AsInO2 (room temperature) — ML-estimated Youngs modulus: 87 GPa